A fitted model's guesses (not simulated directly)

ML-DFT-r2SCAN gives Li3SbS3 [Pna21] a formation energy of -1.11 eV per atom.